ML-r²SCAN with HSE06 band edges predicts that aluminum on the germanium site in monoclinic Pb$_3$GeO$_5$ (space group #4) (growth conditions most conducive to defect formation) (remark: further charges may be stable) has an E$_{form}$ (E$_F$ at midgap) of 0.1 eV.